Machine-learning estimates, not calculations

ML-estimated HSE gives a pair made of a Nb atom occupying a Hf lattice site and a Nb atom occupying a Hf lattice site (NbHf–NbHf) in m-HfO$_2$ (remark: shallow levels aren't counted) a charge-state transition level (0/−) referenced to the VBM of 4.45 eV.